# Predictions of a model fitted to DFT for real and hypothetical materials (not first-principles results)

When P [R3̄m, #166] is calculated with ML-r2SCAN+rVV10, quasi-harmonic to first order, the mean linear thermal expansion coefficient at room temperature from r2SCAN is 12.6 10⁻⁶/K.
When K migration by the vacancy mechanism in KTaMoSe4 [Pmm2] (charge: 1, path: the easiest) is calculated with ML-HSE06 on a learned potential's paths, the diffusion energy barrier is 0.53 eV.
We ran ML-r2SCAN+rVV10 with HSE06 band edges on 1L-MoSi₂N₄ on a Ti₂CCl₂ electrode (remark: this method failed a lab check) and found that its n-type SBH is 1.36 eV.
We ran ML-r2SCAN+rVV10 on the (011) AcCuAs₂ surface [Imm2, #44] and found that its surface energy γ is 0.95 J m⁻².
We ran ML-r2SCAN+rVV10 with HSE06 band edges on chromium (110) bonded to potassium bromide (001) (rock salt structure) and found that its n-type SBH is 1.41 eV.
When LiVCoGe [P4/nmm, #129] is calculated with ML-HSE06, the predicted band-gap energy is 0.00 eV.
When amorphous Sn5Se86S9 is calculated with ML-r2SCAN with HSE06's shift (remark: a learned potential made the glass; this method failed a lab check), the predicted Tauc bandgap Eg is 1.43 eV.
We ran an ML model of a learned potential on amorphous TaTiSiOx (Ta:Ti:Si = 46:34:20) and found that its mass density ρm is 5.02 g/cm^3.